Estimated by a model fitted to DFT

ML-estimated r²SCAN run on ZnO, molybdenum hopping between interstitial positions, +2 charge state finished: migration barrier = 0.91 eV
estimated HSE run on 4H-SiC (P63mc), Zn on Si's site next to interstitial O finished: association energy (positive if bound) for neutral defects = 1.44 eV
ML-HSE run on corundum (Al2O3), sodium-lithium pair (Na_Al–Li_Al) finished: association energy (positive if bound) for (Li_Al-Na_Al)^• formed from Li_Al^• + Na_Al^× = 1.7 eV
ML-HSE run on GaP, molybdenum-indium pair (Mo_Ga–In_Ga) finished: association energy (positive if bound) for (In_Ga-Mo_Ga)^•• formed from In_Ga^× + Mo_Ga^•• = 0.02 eV
ML-predicted HSE run on zinc-blende InP (F-43m), As on In's site next to S on P's site finished: association energy (positive if bound) for neutral defects = 0.71 eV
ML-predicted HSE run on diamond cubic Si (Fd-3m), S on Si's site next to interstitial Na finished: association energy (positive if bound) for (S_Si-Na_i)^•• formed from S_Si^• + Na_i^• = -0.14 eV
estimated HSE run on MgO (Fm-3m), Li on Mg's site next to interstitial Cl finished: association energy (positive if bound) for (Li_Mg-Cl_i)′′ formed from Li_Mg′ + Cl_i′ = 0.09 eV
ML-estimated HSE run on β-Ga2O3, tellurium hopping between interstitial positions, +2 charge state finished: migration barrier = 0.84 eV